Rough figures, taken from calculations and perturbed at random

Formula; Space group; Case; Method; Remark; Result
monoclinic HfO2; P21/c; Si on Hf's site next to interstitial H; approximate HSE06; -; binding energy (positive if they attract) (Si_Hf(0) + H_i(-1) → Si_Hf–H_i(-1)) 1.54 eV
wurtzite GaN; -; N interstitial directly beside a single C atom replacing Ga; approximate HSE06; -; defect-pair binding energy for C_Ga(+1) + N_i(+2) → C_Ga–N_i(+3) 1.59 eV
wurtzite AlN; -; Si on Al's site next to a vacancy of N; approximate HSE06; Si_Al–v_N(-4) may not be converged; binding energy evaluated at the conduction band's bottom 2.57 eV